compound, space group, functional, atomic volume [Å³/atom]
trigonal Ag9B14CaSn2, P-3m1, ML-r2SCAN meta-GGA, 13.2
tetragonal NbRe4Si3, I4/mcm, ML-r2SCAN meta-GGA, 14.1
tetragonal Ba2Bi10NaP4Rb6, P4/nmm, ML-r2SCAN+rVV10, 37.6
BeZn7TeSe2S5, P-42m, ML-r2SCANh, 20.8
SrRa3O4, Pm-3m, ML-r2SCAN meta-GGA, 21.7
monoclinic HfO8Ti3, Pc, ML-HSE06 hybrid DFT, 10.4
Hf10CSb6, P-31m, ML-r2SCAN meta-GGA, 20.6
trigonal Cl6KNaPu, P312, ML-r2SCAN+rVV10, 31.2
tetragonal AuPdSb2Sr, P4/nmm, ML-r2SCAN meta-GGA, 24.5
hexagonal AsC2PtTi4, P-6m2, ML-r2SCAN meta-GGA, 13.1
tetragonal CrNa3O5V, I4_1/amd, ML-r2SCAN meta-GGA, 10.9
orthorhombic Ir6Nb2Ta, C222, ML-r2SCAN meta-GGA, 15.3
trigonal IInO6Pb, P312, ML-r2SCAN meta-GGA, 14.8
triclinic Ag16Al8Ga8SSe31, P1, ML-HSEsol, 24.0
Rb5AsSe5, C2/m, ML-r2SCAN meta-GGA, 38.1
Ge46H26Cl6, P-1, ML-r2SCAN+rVV10, 19.8